At the ML-HSE06 + SOC level, the In0.3125Ga0.6875As/AlAs0.625Sb0.375 heterojunction, pseudomorphic on InP(110) (remark: this method failed a lab check) shows a conduction band offset (AlAs0.625Sb0.375 relative to In0.3125Ga0.6875As) of 0.9 eV. At the ML-HSE06 + SOC level, the Zn0.1875Cd0.8125Se/In0.8125Ga0.1875As heterojunction, pseudomorphic on InP(110) (remark: this method failed a lab check) shows a conduction band offset (In0.8125Ga0.1875As relative to Zn0.1875Cd0.8125Se) of -0.2 eV. At the ML-HSE06 + SOC level, Al0.6875Ga0.3125N/In0.1875Al0.8125N on In0.3125Al0.6875N(0001) (remark: this method failed a lab check) shows a conduction band offset (In0.1875Al0.8125N relative to Al0.6875Ga0.3125N) of -0.4 eV. At the ML-HSE06 + SOC level, the Hg0.4375Mg0.5625S0.3125Te0.6875/Al0.3125Ga0.6875As heterojunction, pseudomorphic on GaAs(001) (remark: this method failed a lab check) shows a conduction band offset (Al0.3125Ga0.6875As relative to Hg0.4375Mg0.5625S0.3125Te0.6875) of 0.6 eV. According to ML-HSE06 + SOC, Al0.25Ga0.75N/In0.25Al0.75N on GaN(0001) (remark: this method failed a lab check) has a conduction band offset (In0.25Al0.75N relative to Al0.25Ga0.75N) of -0.2 eV. At the ML-HSE06 + SOC level, the InAs/In0.9375Ga0.0625P heterojunction, pseudomorphic on GaP(001) (remark: this method failed a lab check) shows a conduction band offset (In0.9375Ga0.0625P relative to InAs) of 0.5 eV. According to ML-HSE06 + SOC, the Si0.78125Ge0.21875/Si0.5625Ge0.34375Sn0.09375 heterojunction, pseudomorphic on Ge(001) (remark: this method failed a lab check) has a conduction band offset (Si0.5625Ge0.34375Sn0.09375 relative to Si0.78125Ge0.21875) of 0.3 eV. At the ML-HSE06 + SOC level, the In0.375Ga0.625As/Al0.5625Ga0.4375Sb heterojunction, pseudomorphic on InP(001) (remark: this method failed a lab check) shows a conduction band offset (Al0.5625Ga0.4375Sb relative to In0.375Ga0.625As) of 0.9 eV. At the ML-HSE06 + SOC level, the Si0.90625Sn0.09375/Al0.25Ga0.75As heterojunction, pseudomorphic on Si0.59375Ge0.40625(001) (remark: this method failed a lab check) shows a conduction band offset (Al0.25Ga0.75As relative to Si0.90625Sn0.09375) of 0.5 eV. At the ML-HSE06 + SOC level, In0.8125Al0.1875Sb/In0.8125Al0.1875As on InSb(001) (remark: this method failed a lab check) shows a conduction band offset (In0.8125Al0.1875As relative to In0.8125Al0.1875Sb) of -0.7 eV. At the ML-HSE06 + SOC level, the InSb/AlP0.125Sb0.875 heterojunction, pseudomorphic on InSb(001) (remark: this method failed a lab check) shows a conduction band offset (AlP0.125Sb0.875 relative to InSb) of 0.4 eV. According to ML-HSE06 + SOC, GaAs0.3125Sb0.6875/In0.125Al0.875As0.4375Sb0.5625 on InAs(001) (remark: this method failed a lab check) has a conduction band offset (In0.125Al0.875As0.4375Sb0.5625 relative to GaAs0.3125Sb0.6875) of 0.6 eV. At the ML-HSE06 + SOC level, the Si0.1875Ge0.8125/Zn0.9375Mg0.0625S0.1875Se0.8125 heterojunction, pseudomorphic on Ge(110) (remark: this method failed a lab check) shows a conduction band offset (Zn0.9375Mg0.0625S0.1875Se0.8125 relative to Si0.1875Ge0.8125) of 0.0 eV. According to ML-HSE06 + SOC, the AlAs0.625Sb0.375/In0.375Al0.625As0.6875Sb0.3125 heterojunction, pseudomorphic on In0.5Al0.5As(001) (remark: this method failed a lab check) has a conduction band offset (In0.375Al0.625As0.6875Sb0.3125 relative to AlAs0.625Sb0.375) of 0.0 eV. According to ML-HSE06 + SOC, the AlAs0.9375Sb0.0625/Zn0.5625Cd0.4375Se0.75Te0.25 heterojunction, pseudomorphic on Zn0.1875Mg0.8125S(001) (remark: this method failed a lab check) has a conduction band offset (Zn0.5625Cd0.4375Se0.75Te0.25 relative to AlAs0.9375Sb0.0625) of -0.3 eV. According to ML-HSE06 + SOC, the In0.25Ga0.75As/In0.5Al0.25Ga0.25P heterojunction, pseudomorphic on AlAs(001) (remark: this method failed a lab check) has a conduction band offset (In0.5Al0.25Ga0.25P relative to In0.25Ga0.75As) of 0.5 eV.